Values estimated by a neural network for materials that may not exist (not simulated directly).

ML-r²SCAN run on monoclinic Zr₂Sc₄ZnAg₂Pd₅ [No. 5] finished: fraction of incident sunlight absorbed by an opaque specimen = 44 %
ML-r²SCAN run on ScPd4Ir [Cmmm] finished: λ_dip (reflectance) = 515 nm
ML-r²SCAN run on orthorhombic TlPB₂O₆ [No. 33] finished: vibrational Helmholtz energy A_vib at 200 K = 93 meV/atom
ML-r²SCAN+rVV10 run on Ba9Te8Se7 [P-1] finished: estimated smallest direct band-gap energy Eg,dir = 1.0 eV
ML-r²SCAN run on trigonal Mn₂Zn₂GePt₇ [No. 164] finished: density = 15 g/cc
ML-r²SCAN shifted to the HSE06 gap run on orthorhombic WO(P₂O₇) [No. 62] finished: birefringence (λ = 589 nm) = 0.09
ML-r²SCAN+rVV10 run on amorphous Au52Hf19Ba18Zn11 oxide (remark: a learned potential made the glass) finished: mean cation coordination number = 5.3
ML-r²SCAN run on Y4IrRhAu2 [P2/m] finished: imaginary dielectric function ε2 (interband only) at 5 eV = 8.3